# Learned estimates of DFT results for real and hypothetical materials

crystal & symmetry & method & remark & estimated smallest valence-to-conduction band separation at the same k-point [eV] \\
\hline
Hf2Ga2RaO8 & P21/c, #14 & ML-HSE06 & - & 5.69 \\
SnSiO3 & R-3 & ML-HSE06+D3 & - & 3.77 \\
TmLuVGeBrO7 & C2/c & ML-HSE06 & 4f levels left out & 3.20 \\
SrNaRbS2O8 & Cm, #8 & ML-HSE06 & - & 7.45 \\
RuWO5 & Cc, #9 & ML-r2SCAN+rVV10 & - & 0.40 \\
WTiZrO7 & P21/c, #14 & ML-r2SCAN+rVV10 & - & 3.03 \\
ZnAg2SiS4 & I-4, #82 & ML-r2SCAN+rVV10 & - & 2.27 \\
Mg3As2O8 & Cmce & ML-r2SCAN0 & - & 6.92 \\
Tc2BaF11 & I4/mcm, #140 & ML-r²SCAN & - & 0.53 \\
HfMg3Cs2F12 & R-3m, #166 & ML-r2SCAN+U & - & 7.66 \\
BaCuZnSbTe & Pnma & ML-HSE06+D3 & - & 0.65 \\
Sn6H14N8NiO2 & P21/c, #14 & ML-r2SCAN+rVV10 & - & 1.67 \\